Rough figures, taken from calculations and perturbed at random.

The approximate r2SCAN meta-GGA result for the migration barrier (in all three dimensions) of vacancy-mediated vanadium diffusion on the Ta sublattice in rock-salt TaC (remark: The lowest form has the vacancy as far from the guest as the definition allows, so they may repel, and be kept together only by the definition) is about 4.52 eV.
In the approximate r2SCAN meta-GGA description of Cu as an interstitial at the interface of Ge on Si0.25Ge0.75(001) (1.59×10¹⁴ per cm²) (remark: another sort of site lies lower; the alloy is an ordered stand-in), the energy relative to the main interface site (in place of Ge, in the interior of Ge) is about -0.52 eV.
The approximate r2SCAN meta-GGA result for the migration barrier (within the (0 0 1) plane) of interstitial As (As$_\text{i}$) diffusion in bulk 2H-WS$_{2}$ (q=-1) (remark: In r2SCAN a form with the displaced host atom further from the guest, or the host further rearranged, lies up to 0.3 eV below the lowest compact form) is 0.6 eV.
Estimated lowest energy found relative to the nearest pair (charge +2, 4.5 Å apart) for F on O's site next to Zr on Y's site in cubic Y2O3 (Ia-3) (approximate r2SCAN meta-GGA): about -0.11 eV.
Note that the approximate HSE06+SOC electron barrier from the first layer into the second for Al0.5625Ga0.4375P/AlP on AlP(001) is about 0.10 eV.
The approximate r2SCAN+rVV10 with HSE06 band edges hole barrier from the lower sheet into the upper for MgPSe$_{3}$/MoSi$_{2}$N$_{4}$ bilayer (remark: this method failed a lab check: barrier for holes) is 0.67 eV.
The top of the highest hop in which the guest moves obtained with approximate r2SCAN meta-GGA for vacancy-mediated Cr diffusion on the Ta sublattice in rock-salt TaC (remark: The lowest form has the vacancy as far from the guest as the definition allows, so they may repel, and be kept together only by the definition) is about 3.3 eV.
Checked the approximate r2SCAN+rVV10 unrelaxed work of separation for monolayer PdS2 on Ti2CCl2 and got 0.39 J/m².
As for Al at the Ge position complexed with Al at the Ge position in α-quartz GeO$_{2}$ (remark: the host may rearrange around Al_Ge–Al_Ge(+1); a lower state of Al_Ge–Al_Ge(+1) may be missing), the transition level above valence band (+1/-1) with approximate r2SCAN meta-GGA comes out at about 0.41 eV.
The table lists the approximate r2SCAN+rVV10 unrelaxed work of separation for monolayer InSe on Ag(100) as about 0.66 J/m².
